Predictions of a model fitted to DFT for materials that may not exist (not first-principles results)

Crystal  Space group  Method  Localized surface plasmon resonance quality factor −ε_1/ε_2 at 633 nm
BaPdAu2  R-3m, no. 166  ML-DFT-r2SCAN  0.2
Sr2Ag3Zn2  Cmcm, no. 63  ML-DFT-r2SCAN  1.0
Cu5AgZn2  Amm2, no. 38  ML-DFT-r2SCAN  2.9
YScAgZn  F-43m, no. 216  ML-DFT-r2SCAN  0.2